compound	symmetry	case	functional	remark	result
InGaP (In fraction 0.0625)/InGaAs (In fraction 0.5625) heterojunction, (001) orientation, at the in-plane lattice constant of GaSb	-	-	ML-HSE06 + spin-orbit coupling	this method failed a lab check	electron barrier from the first layer into the second -0.3 eV
LiBeAlO3	R3m, no. 160	-	ML-r2SCAN meta-GGA	-	bulk modulus 183 GPa
NiCo on a HfO2 substrate	-	-	ML-r2SCAN meta-GGA	a learned potential made the glass; this method failed a lab check	effective work function 4.3 eV
RbCuHfSe3	Cmcm	(010) surface	ML-r2SCAN meta-GGA	-	surface energy 0.3 J/m2
Bi(0001) on LaAlO3(11−20) (rhombohedral perovskite structure)	-	-	ML-r2SCAN+rVV10 with HSE06 band edges	-	electron barrier 1.8 eV
AlGaAs (Al fraction 0.125)/MgSSe (Se fraction 0.1875) heterojunction, (001) orientation, at the in-plane lattice constant of GaAs	-	-	ML-HSE06 + spin-orbit coupling	this method failed a lab check	hole barrier from the first layer into the second 2.3 eV
K6OBr4	R-3c, no. 167	-	ML-HSE06 hybrid DFT	-	electronic permittivity 2.5
ordered Cs0.125K0.375Rb0.5AlBr4	Cm, no. 8	-	ML-r2SCAN+rVV10	-	hole mass 10 m_e
CaScAlInGa3O10	P-1, no. 2	(1-10) face, from the bulk band edges	ML-r2SCAN meta-GGA	-	ionization energy 7.0 eV
ZnRhAlO4	Imma, no. 74	-	ML-r2SCAN meta-GGA	-	estimated band gap 1.8 eV
AlV on a HfSiO4 substrate	-	-	ML-r2SCAN meta-GGA	a learned potential made the glass	unrelaxed work of separation 1.1 J/m²
Zr16Ti2Al3	P-1, no. 2	-	ML-r2SCAN meta-GGA	-	plasma frequency 1.9 eV
Cd2SiS4	Fddd, no. 70	-	ML-r2SCAN meta-GGA	-	electronic permittivity by r2SCAN 5.3
beryllium silicon nitride	P-4m2, no. 115	(001) face	ML-r2SCAN meta-GGA	-	ionization energy 5.2 eV
Sr2RhTaO6	Fm-3m, no. 225	-	ML-r2SCAN meta-GGA	-	mean electron mass 0.5 m_e
Ca0.5Pb0.5HfO3/PbZrO3 heterojunction, (001) orientation, at the in-plane lattice constant of Ca0.5Pb0.5HfO3	-	-	an ML model of a dielectric-dependent hybrid + spin-orbit coupling	this method failed a lab check	hole barrier from the first layer into the second 0.2 eV